Surrogate-model predictions

According to ML-estimated r2SCAN+rVV10, zirconium pentatelluride (010)/indium monoselenide (0001) [P-6m2] (remark: this method failed a lab check: work of separation) has a work of separation of 0.19 J/m².